A machine-learned model estimated all of the following values to approximate the stated functional; they are not calculations or measurements. Some random noise has been added.

For the relaxed work of adhesion for CaF2(110) (fluorite structure) covered first with O at 0.60 monolayer coverage and then with La(111) (remark: not checked against measurements), the ML-r2SCAN value is 0.8 J/m².
For baddeleyite-type ZrO2(111) coated with RuAl(110), with S at 2.0 atoms per nm² at the boundary (remark: this method failed a lab check: a work of adhesion's change between two substrates), we find the ML-r2SCAN+rVV10 relaxed interfacial work of separation to be about 1.2 J/m2.
With exchange and correlation described by ML-r2SCAN, the relaxed work of separation (cost per unit area of detaching the film, with the impurity on the more favourable face) for the Pt(001)/PdCoO2(01-12) (delafossite structure) boundary decorated with B at a coverage of 0.22 ML (remark: not checked against measurements) is 1.7 J/m2.
ML-r2SCAN+rVV10 | an interface holding 10.2 atoms/nm² of S between Ir(111) and rutile-type RuO2(110) (remark: this method has passed no lab check, and failed one on pairs that react) | separation energy per unit area (after relaxation, impurity kept on the side that minimizes the energy) | about 0.67 J/m2
Q: What is the ML-r2SCAN relaxed work of separation (cost per unit area of detaching the film, with the impurity on the more favourable face) for TiN(001) deposited over O impurities at 4.8e14 cm⁻² on NbB(010) (CrB structure) (remark: not checked against measurements)? A: 1.0 J/m².
Question: For Pt(111) on SiO2(101) (α-cristobalite structure) with S at an areal density of 4.9 nm^-2 trapped beneath the film (remark: not checked against measurements), what is the separation energy per unit area (after relaxation, impurity kept on the side that minimizes the energy) in ML-r2SCAN? Answer: about 0.04 J/m2.
For Ni(111) on orthorhombic perovskite-type LaInO3(100) with H at a coverage of 0.65 ML between them (remark: not checked against measurements), ML-r2SCAN gives the interfacial work of separation as 0.90 J/m2.
In this work, the relaxed work of separation for monoclinic tungsten trioxide-type WO3(010) covered first with 9.0 atoms of O per square nanometre and then with Cu(111) (remark: not checked against measurements) at the ML-r2SCAN level is about 0.1 J/m².
